Properties predicted by machine learning (not calculations)

Crystal, Space group, Case, Method, Remark, Result
intermetallic ScZrNi4Ga2, P-6m2, -, ML-r²SCAN, -, cohesive energy per atom 4.86 eV per atom
C10F18PdN2Sb8, P21/c, -, ML-r2SCAN+rVV10 shifted to the HSE06 gap, -, photon energy at which the direct absorption coefficient reaches 10 μm⁻¹ 3.60 eV
LaFe4Si7Sn, I4/mmm, -, ML-r²SCAN, -, E_ZPE 46.5 meV/atom
intermetallic La3Cu2AgIn3, P-62m, -, ML-r²SCAN, -, imaginary permittivity ε″ at 633 nm 23.1
potassium yttrium titanium sulfide (K3Y3TiS8), R-3m, -, ML-r²SCAN, -, hole DOS mass mdh 2.11 m₀
Pt7Cu–InGaP2(001) interface, -, -, ML-r2SCAN with HSE06 band edges, this method failed a lab check, Schottky barrier to the valence band 0.84 eV
LaInNiSn2, P4/nmm, -, ML-r²SCAN, -, bulk modulus B 76 GPa
ruthenium iridium telluride (RuIrTe6), P-1, -, ML-r²SCAN, -, highest phonon frequency ω_max 215 cm-1
MgHg3Te4, I-42m, at 300 K, ML-r2SCAN+rVV10, -, phonon frequency below which 50% of the heat is carried 17.9 cm-1
cubic Mg2Sn(110) on cubic SrSe(100), -, -, ML-r2SCAN+rVV10 with HSE06 band edges, -, conduction band offset (Mg2Sn relative to SrSe) -0.41 eV
silver copper bromide (AgCuBr4), C2/c, -, ML-r²SCAN, -, TD 129 K
Y6Al3Fe7Pd2Rh5, P1, -, ML-r²SCAN, -, density of electronic states at εF 0.571 per eV per atom
Al2TiO5 (dialuminium titanium pentaoxide), Cmc21, -, ML-r2SCAN shifted to the HSE06 gap, -, 589 nm refractive index 1.95
intermetallic Sc3Ag2Ga, P4/mmm, -, ML-r²SCAN, -, reflectivity at 633 nm 53.0 %
RhVO4 (rhodium orthovanadate), I41md, -, ML-r²SCAN, -, maximum effective transverse piezoelectric stress constant of a clamped thin film 2.06 C/m²
indium yttrium nitride (InYN2), Pna21, -, ML-r²SCAN, -, electronic polarizability volume 9.8 Å³ per formula unit